A fitted model's guesses for known or invented materials (not simulated directly):

an ML model of a learned potential run on Si₀.₆₃Sc₀.₂₉Y₀.₀₈O₁.₈₁ glass finished: volumetric mass density = 2.84 g/cm³